Surrogate-model predictions

compound; symmetry; case; theory; result
Si-I; -; single Ag atom replacing Si adjacent to Bi on the Si sublattice; ML-estimated HSE06; charge-neutral pair binding energy 1.16 eV
monoclinic HfO2; P21/c; Nb on the Hf sublattice as a nearest neighbour of F on the O sublattice; ML-estimated HSE06; binding energy with the Fermi level at mid-gap -0.31 eV
wurtzite AlN; -; Cr_i defect and the La-on-Al substitution side by side; ML-estimated HSE06; binding energy (positive if they attract) (La_Al(0) + Cr_i(+3) → La_Al–Cr_i(+3)) 0.5 eV
4H-SiC; -; Ga on C's site next to Ti on Si's site; ML-predicted HSE06; Fermi-level-dependent binding energy at mid-gap 0.37 eV
monoclinic ZrO2; P21/c; silicon on the zirconium site beside a S_O substitution; surrogate HSE06; binding energy evaluated at the conduction band's bottom 0.79 eV
bixbyite In2O3; -; Li on the In sublattice immediately neighbouring Hf at a site normally held by In; ML-predicted HSE06; binding energy (positive if they attract) (Fermi level at the host's own trapped hole's level) -0.07 eV